We used a machine-learned model to estimate what the named method would give for every value below; these are not calculations or measurements. Some random noise has been added.

Method: ML-predicted DFT (r2SCAN); property: relaxed separation energy per unit area; structure: the AgMg(110)/GaN(10$\bar{1}$0) boundary decorated with boron at an areal density of 5.1 nm^-2 (remark: not checked against measurements); value: 1.8 J m-2.
The ML-predicted DFT (r2SCAN) relaxed interfacial work of separation for an interface holding oxygen at 10.1 atoms per nm² between Pt$_{3}$Sn(111) and O-terminated PdCoO$_{2}$(0001) (remark: not checked against measurements) is about 0.8 J m-2.
Within the ML-predicted hybrid DFT (HSE06) approximation, the association energy (neutral pair from neutral constituents, positive if bound) for the F-Cl pair (F_{Te}–Cl_{Te}) in zinc telluride (ZnTe) takes the value about 0.55 eV.
The ML-predicted hybrid DFT (HSE06) cumulative binding energy for the vacancy-dopant cluster Zn2Sb2V in diamond cubic Si (Fd-3m) (remark: all defects neutral) is about 7.31 eV.
Entry for TiN(001) on Ni$_{2}$B(101) with 1/4 ML of oxygen trapped beneath the film (remark: not checked against measurements): ML-predicted DFT (r2SCAN) relaxed film-substrate work of separation = about 1.08 J m-2.
In the ML-predicted DFT (r2SCAN) description of an interface between SrSi and SiGe(110) containing a single platinum interstitial (remark: an idealized interface), the best-site segregation energy is -2.8 eV.
Next is a layer of Ag(001) on a substrate of MoB$_{2}$(10$\bar{1}$4) with aluminum at an areal density of 10.0 nm^-2 sandwiched between them (remark: not checked against measurements), where ML-predicted DFT (r2SCAN) puts the relaxed work of adhesion at 1.9 J m-2.
Going by ML-predicted DFT (r2SCAN), the dopant segregation energy (positive if the dopant prefers the semiconductor interior to every interface site) for one cobalt atom in an interstitial position at the interface that Ge(100) forms with Pt (remark: an idealized interface) should be -1.5 eV.
If you need the relaxed work of separation for a layer of NiAl(110) on a substrate of YOF(0001) with 4.0e14 manganese atoms per square centimetre sandwiched between them (remark: this method failed a lab check: a work of adhesion's change between two substrates), ML-predicted r2SCAN+rVV10 gives 1.05 J m-2.
In this work, the binding energy (positive if they attract) (between neutral defects) for Si-site Ga adjacent to Ge-site B in zinc-blende SiGe (compositionally ordered alloy) at the ML-predicted hybrid DFT (HSE06) level is 0.1 eV.
